Estimates for ideal, clean interfaces

{"formula": "Cmcm TaB (111)/I4/mmm TiH2 (101)", "xc": "ML-predicted r2SCAN+rVV10", "work of separation [J/m²]": 3.4}
{"formula": "R-3m Y2C (0001)/P6/mmm YCu5 (0001)", "xc": "ML-predicted r2SCAN+rVV10", "work of separation [J/m²]": 2.64}
{"formula": "Fm-3m SrS (100)/P4mm PbTiO3 (210)", "xc": "ML-predicted r2SCAN+rVV10", "work of separation [J/m²]": 1.14}
{"formula": "Fm-3m Ba2MgWO6 (110)/Imma MgB7 (010)", "xc": "ML-predicted r2SCAN+rVV10", "work of separation [J/m²]": 2.29}